| formula | space group | system | method | remark | result |
|---|---|---|---|---|---|
| NaMg(SO4)F·2H2O | P21/m | F migration by the interstitial mechanism, charge: -1, path: the easiest | ML-r²SCAN on a learned potential's paths | - | migration energy ΔE_m 0.23 eV |
| interface between Mo₃Si and diamond(110) | - | - | ML-r²SCAN with HSE06 band edges | this method failed a lab check | Schottky barrier height for electrons 4.34 eV |
| IrGdSb₂(102) surface | P4/nmm, #129 | - | ML-r2SCAN | - | work function Φ 4.12 eV |
| amorphous Ge13Sb29Se58 | - | - | ML-r²SCAN with HSE06's shift | a learned potential made the glass; this method failed a lab check | predicted optical gap E_opt from Tauc extrapolation 1.31 eV |
| Ru₃Mo on a-SiO₂ | - | - | ML-r2SCAN | a learned potential made the glass; this method failed a lab check | effective work function 4.30 eV |
| ZnLi₂S₃ | P-1, #2 | - | ML-HSE06 | - | predicted electronic band gap 2.91 eV |
| NiGeTeO₆(0001) surface | P-31c, #163 | - | ML-r²SCAN+U | - | VBM depth below vacuum 7.19 eV |
| Au₃Sc₉Sr | C2/m, #12 | - | ML-r2SCAN | - | plasma frequency ω_p 1.56 eV |
| Pd₆CoTi | P4/mmm, #123 | - | ML-r2SCAN | - | predicted electronic band gap 0.00 eV |
| Mg₃Sn on a-Al₂O₃ | - | - | ML-r2SCAN | a learned potential made the glass; this method failed a lab check | effective work function 3.35 eV |
| 1L ZrS₂ in contact with TiN(100) | - | - | ML-r²SCAN+rVV10 with HSE06 band edges | this method failed a lab check | Schottky barrier height for electrons 0.28 eV |
| tetragonal CaMoO₄(001)/rhombohedral Sr₃P₂O₈(01-12) heterostructure | - | - | ML-r²SCAN+rVV10 with HSE06 band edges | - | VBO (film − the substrate) -0.44 eV |
| BiAg₂Na₄Sb | Amm2, #38 | neutral bismuth vacancy, Bi-rich conditions | ML-r2SCAN | - | E_f 2.42 eV |
| scandium(III) selenide | Fddd, #70 | scandium vacancy, in the growth environment that most promotes this defect | ML-r²SCAN+rVV10 with HSE06 band edges | further charges may be stable | defect formation energy at mid-gap 1.52 eV |
| KMgTe2S | P-1 | - | ML-r²SCAN+rVV10 | - | effective mass of a hole (m*_h) 0.75 m_e |
| LaBi3Te6 | P21/m | Pr on La's site, in the growth that favours it most | ML-r²SCAN+rVV10 with HSE06 band edges | further charges may be stable | defect formation energy at mid-gap 0.03 eV |
| CoFeAs₂(010) surface | Pmn2₁, #31 | - | ML-r2SCAN | - | surface energy σ 1.30 J/m² |
| PdHgCdRb₂Cl₁₂ | I4/mmm, #139 | - | ML-HSE06 | - | predicted electronic band gap 1.60 eV |
| AlAu2O7Br | Pmmn | - | ML-r2SCAN | - | G-modulus 33.6 GPa |
| MnWBa₂O₆ | Fm-3m, #225 | - | ML-HSE06 | - | predicted electronic band gap 3.32 eV |
| Dy2MgZn2Cu2Ru5 | P-3m1 | - | ML-r2SCAN | - | G-modulus 49 GPa |
| Hf₃GeO₈ | Pbca, #61 | - | ML-PBEsol | - | bulk elastic modulus 215 GPa |
| amorphous Sc₂₂S₇₈ (at.%) | - | - | ML-r2SCAN | a learned potential made the glass | static relative permittivity ε_r 11.2 |
| copper metavanadate(100) surface | Cmc2₁, #36 | - | ML-r²SCAN+U+rVV10 | - | surface energy σ 0.59 J/m² |